Compound; Method; Remark; Hole barrier from the first layer into the second [eV]
interface of KTa0.75Sb0.25O3 with AgTa0.5Nb0.5O3 (substrate: LSAT(001)); an ML model of a dielectric-dependent hybrid + spin-orbit coupling; this method failed a lab check; -1.34